Machine-learning estimates, not calculations

VH2 (110) [Fm-3m] grown on InGaP2 (001) [P-4m2] [zincblende (100)] | estimated r2SCAN+rVV10 (remark: this method failed a lab check: work of separation) | work of separation 1.76 J/m²
Pd(111) on C-ended Ti3AlC(111) (antiperovskite structure) | estimated r2SCAN+rVV10 (remark: this method has passed no lab check, and failed one on pairs that react) | work of separation 4.45 J/m²
I4/mmm In(001) on Pm-3n V3Ge(100) | estimated r2SCAN+rVV10 | work of separation 2.41 J/m²
Pt2Si3 (10-10) [P6_3/mmc] grown on ZnS (10-10) [P6_3mc] | estimated r2SCAN+rVV10 (remark: this method failed a lab check: work of separation) | work of separation 1.14 J/m²